Machine-learning estimates, not calculations

formula & symmetry & system & functional & remark & result \\
\hline
monoclinic ZrO2 & P21/c & Y_Zr-O_i pair & estimated HSE06 & - & binding energy evaluated at the host's own trapped hole's level 0.63 eV \\
rutile TiO2 & P42/mnm & 1NN complex of substitutional Hf on the Ti site with a single Ti vacancy & estimated HSE06 & - & association energy for Hf_Ti(0) + v_Ti(0) → Hf_Ti–v_Ti(0) -0.01 eV \\
beta-Si3N4 & P63/m & interstitial Li as a nearest neighbour of Hf substituting for Si & ML-estimated HSE06 & - & binding energy (positive if they attract) (Hf_Si(0) + Li_i(+1) → Hf_Si–Li_i(+1)) 0.24 eV \\
zinc-blende GaP & - & Mn_int with charge +3 & surrogate r2SCAN & - & migration barrier 1.05 eV \\
NiSi & - & F_Si-V_Si pair, orthorhombic & ML-r2SCAN & - & kinetic barrier to long-range diffusion 1.6 eV \\
diamond cubic Si & - & first-neighbour pair formed by a single Cl interstitial and one F atom in an interstitial position & ML-HSE06 & shallow levels aren't counted & transition level for +2/0 relative to the VBM 0.22 eV \\
zinc-blende CdTe & - & nearest-neighbor pair of Zr on the Cd site and Al at a Cd site & ML-predicted HSE06 & - & binding energy (positive if they attract) (between neutral defects) 0.1 eV \\
monoclinic HfO2 & - & F_O-La_Hf complex & estimated HSE06 & shallow levels aren't counted & energy of the +2/+1 transition below the conduction band bottom 5.49 eV \\
hafnon, HfSiO4 & - & Fe interstitial beside La replacing a Si atom & surrogate HSE06 & - & energy lowering upon pairing, La_Si(-1) + Fe_i(0) → La_Si–Fe_i(-1) 0.38 eV \\
Ga2O3 & C2/m & copper hopping via vacancies, β-phase, on Ga's site, paired with a vacancy of Ga, charge -5 & ML-predicted HSE06 & - & diffusion barrier 1.83 eV \\
alpha-quartz SiO2 & - & nearest-neighbour pair of C substituting for Si and the Lu_Si substitutional defect & ML-estimated HSE06 & - & Fermi-level-dependent binding energy at the valence band's top 0.97 eV \\
hexagonal La2O3 & - & nearest-neighbour configuration of Al substituting for La and Ti on the La sublattice & surrogate HSE06 & - & charge-neutral pair binding energy 0.15 eV \\
zinc-blende ZnS & F-43m & Cl on S's site next to Ge on Zn's site & surrogate HSE06 & - & pair binding energy for a Fermi level at the valence band's top -1.2 eV \\
2H-MoS2 & - & Se on S's site next to interstitial Co & ML-HSE06 & - & binding energy with pair and constituents neutral -0.07 eV \\
wurtzite BeO & - & complex of a Ga_Be substitution and an extra, interstitial H atom & ML-estimated HSE06 & - & association energy for Ga_Be(+1) + H_i(-1) → Ga_Be–H_i(0) 1.91 eV \\
rock-salt MgO & - & complex of a single O vacancy and substitutional As on the Mg site at nearest-neighbour separation & surrogate HSE06 & - & binding energy of the complex formed via As_Mg(+1) + v_O(+2) → As_Mg–v_O(+3) 0.18 eV \\
3C-SiC & - & Ge_C-Ni_i pair & ML-estimated HSE06 & shallow levels aren't counted & distance of the +1/0 level below the conduction band 1.19 eV \\
zinc-blende GaAs & - & complex of a Sc_Ga substitution and tin substituting for gallium & ML-estimated HSE06 & - & binding energy for E_F pinned at mid-gap 0 eV \\
zinc-blende InP & - & interstitially diffusing S with charge +2 & ML-predicted r2SCAN & - & migration barrier 1.29 eV \\
SnO & P4/nmm & Te(O) diffusing via V(O) carrying total charge 0, tetragonal & ML-r2SCAN & - & energy barrier for diffusion (excluding formation) 2.28 eV \\
GaN & - & defect pair of a C dopant on a N site and the vanadium interstitial & ML-predicted HSE06 & shallow levels aren't counted & transition level ε(+/2+) measured from the VBM 1.97 eV \\
bixbyite In2O3 & - & 1NN complex of Be at a site normally held by In with one Be atom in place of a host In atom & ML-HSE06 & shallow levels aren't counted & thermodynamic 0/-1 level above the valence band 1.7 eV \\
diamond & - & N substituting for C directly beside the Be interstitial & estimated HSE06 & shallow levels aren't counted & ε(0/-1) above the valence band maximum 4.73 eV \\
rhombohedral LaAlO3 & - & Mo replacing an Al atom paired with the Al vacancy & surrogate HSE06 & - & pair binding energy at total charge -2 0.61 eV \\
HfZrO4 & Pc & interstitially diffusing Te, q = 0, ordered ferroelectric & ML-estimated r2SCAN & - & diffusion barrier 1.07 eV \\
InGaZnO4 & P2/m & B at an In site next to a Fe_i interstitial, an ordered alloy & ML-estimated HSE06 & - & charge-conserving binding energy for B_In(0) + Fe_i(+2) → B_In–Fe_i(+2) 1.44 eV \\
θ-Al2O3 & - & Sr on Al's site next to a vacancy of O & ML-estimated HSE06 & shallow levels aren't counted & position of the +1/-1 level above the VBM 4.26 eV \\
bixbyite Sc2O3 & - & Nb substituting for Sc immediately neighbouring S occupying one O site & ML-estimated HSE06 & - & binding energy (positive if they attract) (between neutral defects) 0.6 eV \\
h-BN & - & Cl on N's site next to Ge on B's site & surrogate HSE06 & shallow levels aren't counted & ε(+1/0) above the valence band maximum 4.73 eV \\
YF3 & - & interstitial W with charge +4, orthorhombic & ML-HSE06 & - & long-range migration barrier 2.17 eV \\
cubic Y2O3 & Ia-3 & Cd on Y's site next to Ti on Y's site & ML-predicted HSE06 & - & energy gain upon Cd_Y(-1) + Ti_Y(-1) → Cd_Y–Ti_Y(-2) 0.04 eV \\
AlAs & F-43m & -1 state of the F_As-V_As pair, zinc-blende & estimated r2SCAN & - & energy barrier for diffusion (excluding formation) 2.52 eV \\